| crystal | space group | method | CBM effective mass [mₑ] |
|---|---|---|---|
| C19H12BrN3O2 | P-1 | ML-r2SCAN+rVV10 | 7.1 |
| ordered K1.2Rb0.8Se3 | Pm | ML-r²SCAN | 0.73 |
| CsTiVF6 | Pmm2 | ML-r²SCAN | 14.6 |
| LiIn4Br5 | I4/m | ML-r2SCAN+rVV10 | 0.38 |
| ordered CaMgTe0.5Se0.5S | P-1 | ML-r²SCAN | 0.47 |
| CuGaS2 | C2/m | ML-r²SCAN | 0.29 |
| CoAl2Br8 | C2/m | ML-r2SCAN+U+rVV10 | 37 |
| Ca7SnMoO12 | F-43m | ML-r2SCAN+rVV10, without spin-orbit coupling, over all directions | 3.7 |
| TlYCl4 | C2/c | ML-r2SCAN+rVV10 | 1.65 |
| C9H12N6O5 | Pm | ML-r2SCAN+rVV10 | 7.3 |
| Cs4WS5 | Pna21 | ML-r2SCAN+rVV10 | 2.68 |
| Ba2SnSe2O2 | P21/m | ML-r2SCAN+rVV10 | 0.41 |